Machine-learning estimates, not calculations

Crystal	Functional	Work per unit area to separate the interface into two free surfaces [J m-2]
Yb₃Si₅(101̄1) on VNi₃(001)	ML-r2SCAN+rVV10	3.8